Learned estimates of DFT results (not calculations)

[ML-r2SCAN with HSE06 band edges] C2H6K3O8P in P-1, C-on-K antisite defect (C_K), in the growth that favours it most (remark: further charges may be stable): formation energy with Fermi level in mid gap = 3.5 eV
[ML-r2SCAN with HSE06 band edges] Mg2PN3 in Cmc2_1, Tm at the Mg position (Tm_Mg), in the growth that favours it most (remark: further charges may be stable): formation energy with Fermi level in mid gap = 1.5 eV
[ML-r2SCAN with HSE06 band edges] Pd3Nb2Se8 in Pbam, W at the Nb position (W_Nb), in the growth that favours it most (remark: further charges may be stable): formation energy with Fermi level in mid gap = 0.2 eV
[ML-r2SCAN with HSE06 band edges] BiTa7O19 in P-6c2, Sn on Bi's site, in the growth that favours it most (remark: further charges may be stable): formation energy with Fermi level in mid gap = 0.7 eV
[an ML model of the study of a defect (r2SCAN, against HSE06's band edges)] Ag2CdSiS4 in Pmn21, interstitial C (remark: further charges may be stable): defect's formation energy in mid-gap, under the growth that favours it = 3.6 eV
[ML-r2SCAN with HSE06 band edges] MoY6O12 in R-3, Mo-on-Y antisite defect (Mo_Y), in the growth that favours it most (remark: further charges may be stable): formation energy with Fermi level in mid gap = -1.8 eV
[an ML model of the study of a defect (r2SCAN+rVV10, against HSE06's band edges)] In3Sc5Mg4S16 in P2, Mg-on-In antisite defect (Mg_In) (remark: further charges may be stable): defect's formation energy in mid-gap, under the growth that favours it = 0.2 eV
[ML-r2SCAN with HSE06 band edges] BaSr3Si2 in Pmc21, interstitial H, in the growth that favours it most (remark: further charges may be stable): formation energy with Fermi level in mid gap = 0.4 eV